Estimated by a model fitted to DFT

Q: What does ML-predicted r2SCAN+rVV10 give for Ti$_2$GaN(0001) grown on bcc W(100)?
A: The W$_{sep}$ is 5.02 J m⁻².

Q: What does ML-predicted r2SCAN+rVV10 give for Ca$_3$Ti$_2$O$_7$(100) grown on Cu$_3$TaS$_4$(110)?
A: The W$_{sep}$ is 0.8 J m⁻².

Task: estimate the ML-predicted r2SCAN+rVV10 result for NbGe$_2$(0001) grown on SeO$_2$(100) (remark: this method failed a lab check: work of separation).
Answer: W$_{sep}$ 1.21 J m⁻²

Task: estimate the ML-predicted r2SCAN+rVV10 result for SrNbO$_3$(010) grown on Os(10$\bar{1}$0).
Answer: W$_{sep}$ 3.58 J m⁻²

Task: estimate the ML-predicted r2SCAN+rVV10 result for CoSi$_2$(110) grown on CoSn$_2$(100).
Answer: W$_{sep}$ 1.75 J m⁻²

Q: What does ML-predicted r2SCAN+rVV10 give for Nb$_6$C$_5$(110) grown on HoHg(100)?
A: The W$_{sep}$ is 3.49 J m⁻².

Q: What does ML-predicted r2SCAN+rVV10 give for NiAs(10$\bar{1}$1) grown on RbYS$_2$(11$\bar{2}$0) (remark: this method failed a lab check: work of separation)?
A: The W$_{sep}$ is 1.07 J m⁻².

Task: estimate the ML-predicted r2SCAN+rVV10 result for CuS(0001) grown on NbP(101).
Answer: W$_{sep}$ 2.4 J m⁻²

Q: What does ML-predicted r2SCAN+rVV10 give for LaGa$_2$(10$\bar{1}$1) grown on cubic CsPbBr$_3$(110) (remark: this method failed a lab check: work of separation)?
A: The W$_{sep}$ is 0.69 J m⁻².

Q: What does ML-predicted r2SCAN+rVV10 give for V$_6$Si$_5$(110) grown on Pt$_2$Ge$_3$(100)?
A: The W$_{sep}$ is 3.11 J m⁻².

Task: estimate the ML-predicted r2SCAN+rVV10 result for In(101)/ReO$_3$(110) (remark: this method has passed no lab check, and failed one on pairs that react).
Answer: W$_{sep}$ 0.83 J m⁻²

Task: estimate the ML-predicted r2SCAN+rVV10 result for Fm-3m NdS(100) on I4/mcm RbN3(001) (remark: this method failed a lab check: work of separation).
Answer: W$_{sep}$ 0.68 J m⁻²